According to ML-r2SCAN meta-GGA, PaTlO₄ (001) in I4₁/a has an estimated surface gap of 1.79 eV. At the ML-r2SCAN meta-GGA level, the (210) surface of Cs2RuO4 in Pnma shows an estimated surface gap of 1.02 eV. At the ML-r²SCAN+U level, AlSbO₃ (001) in P1̄ shows an estimated surface gap of 3.11 eV. According to ML-r²SCAN+U, Ba₃Nb₄SbMoO₁₈ (010) in P1̄ has an estimated surface gap of 1.33 eV. At the ML-r²SCAN+rVV10 level, MgSr₄S₅ (0001) in R3̄m shows an estimated surface gap of 2.53 eV. At the ML-r²SCAN+rVV10 level, ZnCa₂SbP (001) in P2₁/m shows an estimated surface gap of 0.65 eV. At the ML-r²SCAN+rVV10 level, Ni₃Cd₃Ca₅Se₁₁ (010) in Cm shows an estimated surface gap of 0.30 eV. According to ML-r²SCAN+rVV10, CsSb₂ (001) in C2/m has an estimated surface gap of 0.71 eV.